Output of a DFT surrogate for materials that may not exist (not first-principles results):

1. C5H4NS3PSn (space group P21/c): ML-r2SCAN+rVV10 minimum lattice thermal conductivity κ_min 0.535 W/m·K
2. Co₂Fe₃O₁₁Sc₂ (space group #91): ML-r2SCAN+U minimum lattice thermal conductivity κ_min 1.82 W/m·K
3. Au₂Ca₈Zn (space group #12): ML-r2SCAN (remark: probably metallic, and in good metals electrons carry most of the heat) minimum lattice thermal conductivity κ_min 0.373 W/m·K
4. Co₃Pt₆Sc₄Si₄Zr (space group #156): ML-r2SCAN (remark: probably metallic, and in good metals electrons carry most of the heat) minimum lattice thermal conductivity κ_min 0.94 W/m·K